Output of a DFT surrogate for possibly hypothetical materials (not simulated directly):

Q: What does ML-r²SCAN+rVV10 give for amorphous Si82Al18 oxynitride with 5% N (remark: a learned potential made the glass)?
A: The Young's modulus is 81 GPa.

Q: What does ML-r2SCAN give for Ag7ZnCr8Ta8S32 in Fmm2?
A: The shear modulus G is 31.7 GPa.

Task: estimate the ML-r2SCAN result for Fe$_{2}$Co$_{5}$Ge in Pbam, orthorhombic.
Answer: bare plasma frequency ω$_{pl}$ 4.43 eV

Q: What does ML-r²SCAN with HSE06 band edges give for Pt2Ge on ZnSe(001) (remark: this method failed a lab check)?
A: The Schottky barrier height for electrons is 1.20 eV.

Task: estimate the ML-r²SCAN+rVV10 with HSE06 band edges result for KCuO$_{2}$(110) covered by Bi$_{2}$OS$_{2}$(001).
Answer: valence band offset ΔE$_{v}$ (positive if lower in the substrate) 0.90 eV

Q: What does ML-r²SCAN+rVV10 with HSE06 band edges give for the sulfur self-interstitial in Li$_{5}$GaS$_{4}$ in P$\bar{4}$2m, tetragonal (remark: further charges may be stable)?
A: The E(0/+) - E$_{VBM}$ is 0.69 eV.

Q: What does ML-r2SCAN give for melt-quenched amorphous Sn$_{0.42}$Zn$_{0.4}$Ga$_{0.1}$Hf$_{0.08}$O$_{1.55}$ (remark: a learned potential made the glass)?
A: The static relative permittivity ε$_{r}$ is 14.8.

Task: estimate the ML-r²SCAN with HSE06 band edges result for antisite hydrogen on the calcium sublattice in C$_{6}$H$_{2}$CaO$_{4}$S in Pbcm, orthorhombic (in the growth that favours it most) (remark: further charges may be stable).
Answer: formation energy with the Fermi level at midgap 1.63 eV

Q: What does ML-r²SCAN and r²SCAN+rVV10 give for K$_{2}$NaInCl$_{6}$ in R$\bar{3}$m, rhombohedral?
A: The electronic dielectric constant is 2.59.

Q: What does ML-r2SCAN give for amorphous SiO2/HfO2 with an oxide layer of 75% Ac and 25% Ba (remark: a learned potential made the glass; this method failed a lab check; the HfO2 is largely crystalline)?
A: The threshold-voltage change (ΔV$_{TH}$) is -0.826 V.

Q: What does ML-r²SCAN+rVV10 with HSE06 band edges give for SrTiO$_{3}$(100) covered by HfS$_{3}$(001)?
A: The valence band offset ΔE$_{v}$ (positive if lower in the substrate) is -0.24 eV.

Task: estimate the ML-r2SCAN result for a film of CoSn on a-HfO$_{2}$ (remark: a learned potential made the glass).
Answer: work of adhesion W$_{ad}$ for rigid separation 0.39 J m-2

Task: estimate the ML-HSE06 result for the oxygen self-interstitial in MgIr$_{2}$O$_{4}$ in P4$_{1}$22, tetragonal (remark: further charges may be stable).
Answer: E(0/+) - E$_{VBM}$ 0.24 eV

Q: What does ML-r²SCAN+rVV10 give for Mg$_{3}$P$_{2}$O$_{8}$(011) on top of AgGaS$_{2}$(101) (remark: this method failed a lab check)?
A: The work per unit area to separate the interface into two free surfaces is 0.58 J m-2.

Task: estimate the ML-RPBE result for the (101) surface of HoCd2Mn in Pnma.
Answer: ΔE$_{ads}$(CO) at the RPBE level -1.26 eV

Task: estimate the ML-r²SCAN+rVV10 with HSE06 band edges result for Cu$_{2}$O(110) covered by Ge$_{2}$Sb$_{2}$Te$_{5}$(0001), lattice match 2.
Answer: valence band offset ΔE$_{v}$ (positive if lower in the substrate) 0.41 eV